Machine-learning estimates, not calculations

Q: What does surrogate r2SCAN give for interstitial Lu diffusion in TiO2 (space group I41/amd) (anatase, charge +3)?
A: The hopping barrier for long-range diffusion is 1.56 eV.

Task: estimate the ML-estimated HSE06 result for vacancy-assisted S on O sites (with V_O) with charge 0 in bixbyite Sc2O3.
Answer: kinetic barrier to long-range diffusion 3.73 eV

Q: What does estimated r2SCAN give for Cu migration by the interstitial mechanism in SiGe (space group F-43m) (ordered zinc-blende, charge -1)?
A: The diffusion barrier is 0.64 eV.

Task: estimate the ML-predicted r2SCAN result for the interstitial Hf atom in charge state +4 in CdTe (zinc-blende).
Answer: hopping barrier for long-range diffusion 1.42 eV